Source of all values: a machine-learned model estimating the named method's output, not calculations or measurements. Some random noise has been added.

With exchange and correlation described by ML-r2SCAN, the interface segregation energy (lowest-energy interface site minus semiconductor bulk site) for the VPt/SiGe (110) heterointerface hosting the Mo interstitial (remark: an idealized interface) is -2.4 eV.
With exchange and correlation described by ML-r2SCAN, the segregation energy (dopant energy at the best interface site minus that inside the semiconductor) for one S atom in an interstitial position at the plane of contact between GdSi and SiGe (110) (remark: an idealized interface) is about -6.82 eV.
In the ML-r2SCAN description of interstitial O located at the Si (111)/Sr boundary (remark: an idealized interface), the segregation energy (energy change on moving the dopant from inside the semiconductor to its most stable interface site) is -1.01 eV.
The predicted interfacial segregation energy for B on a host lattice site at the interface of Si (110) with an overlayer of Y2Au (relaxed from COD 2018284) (remark: an idealized interface), using ML-r2SCAN, is about -0.9 eV.
For a system consisting of the F_i defect at the interface that Si (001) forms with Lu5Si3 (relaxed from COD 7222809) (remark: an idealized interface), the ML-r2SCAN segregation energy is -1.3 eV.
The ML-r2SCAN segregation energy for an interstitial Mn atom at the Mo/SiGe (001) interface (remark: an idealized interface) is about -2.69 eV.
Question: For Bi on a host lattice site placed at the a-La2O3-on-Ge (001) interface (remark: an idealized interface; a learned potential made the glass), what is the bulk-to-interface transfer energy (dopant energy at the best interface site minus that in the semiconductor) in ML-r2SCAN? Answer: -1.2 eV.
The predicted best-site segregation energy for an extra Pd atom between lattice sites located at the Si (110)/ErSi boundary (remark: an idealized interface), using ML-r2SCAN, is about -1.9 eV.
With the ML-r2SCAN functional, the interface segregation energy (referenced to the dopant inside the semiconductor, negative if the best interface site attracts it) for an interstitial O atom at the Si (111) face beneath a layer of Er (remark: an idealized interface) works out to -3.37 eV.
ML-r2SCAN puts the energy of segregation (dopant at the optimal interface site minus dopant in the semiconductor) for the a-HfO2/Si (001) interface with a substitutional Bi atom (remark: an idealized interface; a learned potential made the glass) at -0.39 eV.
For the TiSi/Ge (111) heterointerface hosting the Ru interstitial (remark: an idealized interface), we find the ML-r2SCAN best-site segregation energy (interface minus semiconductor interior) to be about -2.22 eV.
